Estimated by a model fitted to DFT

Task: estimate the ML-predicted hybrid DFT (HSE06) result for a complex of substitutional La on the B site and a vanadium interstitial in cubic BAs.
Answer: binding energy of the complex (energy cost of separating the pair) for neutral pair from neutral constituents 0.41 eV

Q: What does estimated hybrid DFT (HSE06) give for a nearest-neighbor Be(i)–Be(i) pair in β-Ga2O3 (space group C2/m)?
A: The binding energy of the complex (energy cost of separating the pair) for Be(i)^{••} + Be(i)^{••} → (Be(i)–Be(i))^{••••} is -1.09 eV.

Q: What does ML-predicted hybrid DFT (HSE06) give for a nearest-neighbor Cl(C)–O(C) pair in 4H-SiC (space group P63mc)?
A: The binding energy of the complex (energy cost of separating the pair) for Fermi level in the middle of the gap is -0.05 eV.

Q: What does estimated hybrid DFT (HSE06) give for a nearest-neighbor B(Hf)–N(O) pair in HfZrO4 (space group Pc) (long-range-ordered alloy)?
A: The binding energy of the complex (energy cost of separating the pair) for B(Hf)′ + N(O)′ → (B(Hf)–N(O))′′ is 0.21 eV.

Task: estimate the estimated hybrid DFT (HSE06) result for a nearest-neighbor Na(Be)–C(i) pair in bromellite (BeO).
Answer: binding energy of the complex (energy cost of separating the pair) for Na(Be)′ + C(i)^{••••} → (Na(Be)–C(i))^{•••} 3.54 eV

Q: What does estimated hybrid DFT (HSE06) give for a nearest-neighbor Ga(Si)–I(O) pair in alpha-quartz SiO2 (space group P3221)?
A: The binding energy of the complex (energy cost of separating the pair) for neutral pair from neutral constituents is 6.6 eV.

Q: What does ML-hybrid DFT (HSE06) give for a nearest-neighbor Sr(Zr)–W(Zr) pair in m-ZrO2?
A: The binding energy of the complex (energy cost of separating the pair) for neutral pair from neutral constituents is 4.99 eV.

Task: estimate the ML-hybrid DFT (HSE06) result for a nearest-neighbor As(Ga)–O(N) pair in GaN.
Answer: binding energy of the complex (energy cost of separating the pair) for As(Ga)^{×} + O(N)^{•} → (As(Ga)–O(N))^{•} 0.88 eV

Task: estimate the ML-hybrid DFT (HSE06) result for a nearest-neighbor Ca(Al)–Re(Al) pair in AlN.
Answer: binding energy of the complex (energy cost of separating the pair) for Fermi level in the middle of the gap 0.73 eV

Q: What does ML-estimated hybrid DFT (HSE06) give for Lu on Hf's site next to P on O's site in monoclinic HfO2 (space group P21/c)?
A: The binding energy of the complex (energy cost of separating the pair) for Lu(Hf)′ + P(O)^{•••••} → (Lu(Hf)–P(O))^{••••} is 1.49 eV.

Task: estimate the surrogate hybrid DFT (HSE06) result for a nearest-neighbor W(Al)–V(Al) pair in sapphire (Al2O3).
Answer: binding energy of the complex (energy cost of separating the pair) for W(Al)^{•••} + V(Al)′′ → (W(Al)–V(Al))^{•} 3.26 eV

Task: estimate the surrogate hybrid DFT (HSE06) result for B on Ge's site next to Zn on Ge's site in alpha-quartz GeO2 (space group P3121).
Answer: binding energy of the complex (energy cost of separating the pair) for B(Ge)′ + Zn(Ge)′′ → (B(Ge)–Zn(Ge))′′′ -1.21 eV

Q: What does ML-predicted hybrid DFT (HSE06) give for a nearest-neighbor B(Si)–Nb(Si) pair in sinoite (Si2N2O)?
A: The binding energy of the complex (energy cost of separating the pair) for B(Si)^{×} + Nb(Si)^{•} → (B(Si)–Nb(Si))^{•} is 0.45 eV.

Q: What does ML-hybrid DFT (HSE06) give for a nearest-neighbor Ca(In)–Na(i) pair in InGaZnO4 (space group P2/m) (long-range-ordered alloy)?
A: The binding energy of the complex (energy cost of separating the pair) for Ca(In)′ + Na(i)^{•} → (Ca(In)–Na(i))^{×} is 0.49 eV.

Q: What does ML-hybrid DFT (HSE06) give for a nearest-neighbor Au(Ge)–B(Si) pair in zinc-blende SiGe (long-range-ordered alloy)?
A: The binding energy of the complex (energy cost of separating the pair) for Au(Ge)^{×} + B(Si)′ → (Au(Ge)–B(Si))′ is 0.04 eV.

Q: What does ML-predicted hybrid DFT (HSE06) give for a nearest-neighbor Ca(W)–Mg(W) pair in tungstenite (WS2) (space group P63/mmc)?
A: The binding energy of the complex (energy cost of separating the pair) for neutral pair from neutral constituents is 1.77 eV.